All values below are estimates from a machine-learned model of what the named method would give, not calculations or measurements. Some random noise has been added.

The table lists the ML-predicted HSE06 binding energy (positive = bound) for neutral defects for a La atom occupying an Al lattice site paired with a Bi atom occupying an O lattice site in theta-Al2O3 as about -0.8 eV.
For P substituting for Si placed at the Pd2Ge-on-Si(111) interface (remark: an idealized interface), the ML-predicted r²SCAN interface segregation energy (lowest-energy interface site minus semiconductor bulk site) is -0.43 eV.
Note on an extra Li atom between lattice sites at an interface site in the Ni2Ge (Co2Si type)/Si(110) stack (remark: an idealized interface): energy of segregation (dopant at the optimal interface site minus dopant in the semiconductor) with ML-predicted r²SCAN is -1.02 eV.
In the case of the In$_\text{Sn}$-Hf$_\text{i}$ associate in cassiterite (SnO$_2$), the binding energy of the complex for neutral pair from neutral constituents (> 0 is attractive) from ML-predicted HSE06 is 3.65 eV.
Going by ML-predicted r²SCAN, the work of separation (relaxed, with the impurity staying on whichever surface gives the lower energy) for the Au(001)/caesium chloride-type RuSi(110) interface after the addition of 8.4 atoms of S per square nanometre (remark: not checked against measurements) should be 0.55 J/m².
The ML-predicted HSE06 value of the association energy (isolated defects minus complex) for neutral defects for S on Si's site next to interstitial Pd in zinc-blende SiGe (F-43m, an ordered alloy) is about 1.15 eV.
Density functional theory with ML-predicted r²SCAN puts the work of separation after relaxation for the Os(0001)-on-fluorite-type CaF2(111) interface carrying 3.4e14 atoms/cm² of N (remark: not checked against measurements) at 0.32 J/m².
For the work of adhesion (energy per area to part the interface into relaxed surfaces, leaving the impurity where the energy is lower) of a layer of Pt(001) on a substrate of rock salt-type KCl(110) with C at 5.8 atoms per nm² sandwiched between them (remark: this method failed a lab check: a work of adhesion's change between two substrates), ML-predicted r2SCAN+rVV10 yields 0.5 J/m².
For the binding energy (positive if they attract) (between neutral defects) of sulfur at the oxygen position next to zirconium at the indium position (S_O–Zr_In) in ZnGaInO4 (P2/m, chemically ordered alloy), ML-predicted HSE06 yields -0.1 eV.
Method: ML-predicted r²SCAN; property: best-site segregation energy (interface minus semiconductor interior); structure: the Pt interstitial at the interface of Nb3Rh (relaxed from COD 1538197) on Si(100) (remark: an idealized interface); value: about -2.10 eV.
The entry for the W(110)/Fe2P-type Pd2Si(10-11) interface with an amount of O equivalent to 0.58 ML (remark: this method has passed no lab check, and failed one on pairs that react) records the ML-predicted r2SCAN+rVV10 relaxed separation energy per unit area as 1.6 J/m².
The cumulative binding energy for a vacant site bordered by one Bi and two Ga in substitutional positions in Ge (remark: all defects neutral), according to ML-predicted HSE06, is about 2.5 eV.
